ML-r2SCAN+rVV10 gives Ga₅Sc₃Se₉Te₆Y₂ [No. 160] a predicted band gap of 0.70 eV. ML-r²SCAN gives CuNi₃ [No. 194] a predicted band gap of 0.00 eV.